Machine-learning estimates, not calculations

With surrogate r²SCAN+rVV10, we obtain for a Co2MnGa(111)/BaCu2Se2(100) stack (remark: this method failed a lab check: work of separation) a work of separation of 2.68 J/m².
Calculations on P21212 Pd7Se4(110) on P-3m1 TiSe2(0001) with surrogate r²SCAN+rVV10 yield a work of separation of 0.87 J/m².
With surrogate r²SCAN+rVV10, we obtain for P63/mmc MgMoN2(10-12) on R-3m CuCrO2(1-102) a work of separation of 1.53 J/m².
With surrogate r²SCAN+rVV10, we obtain for a Ti2AlC(0001)/BP(111)B stack (remark: this method failed a lab check: work of separation) a work of separation of 4.11 J/m².
With surrogate r²SCAN+rVV10, we obtain for a Pb(001)/WO3(−101) stack (remark: this method failed a lab check: a work of adhesion's change between two substrates) a work of separation of 0.61 J/m².
With surrogate r²SCAN+rVV10, we obtain for a SiC(111)B [F-43m]/MgRh2O4(111) stack a work of separation of 3.02 J/m².
With surrogate r²SCAN+rVV10, we obtain for a NbIr3(100)/Al(100) stack a work of separation of 6.45 J/m².
With surrogate r²SCAN+rVV10, we obtain for a MgAu(110)/CuScO2(10-10) stack (remark: this method failed a lab check: work of separation) a work of separation of 1.23 J/m².
With surrogate r²SCAN+rVV10, we obtain for a Co2FeAl(110)/Mo3Ga(110) stack a work of separation of 4.72 J/m².
With surrogate r²SCAN+rVV10, we obtain for I41/a BaWO4(101) on F-43m BN(110) a work of separation of 0.36 J/m².
With surrogate r²SCAN+rVV10, we obtain for a BaAg2(011)/ZnF2(100) stack (remark: this method failed a lab check: work of separation) a work of separation of 0.97 J/m².
Calculations on a Ni3S2(21-31)/MgPd(110) stack with surrogate r²SCAN+rVV10 yield a work of separation of 1.64 J/m².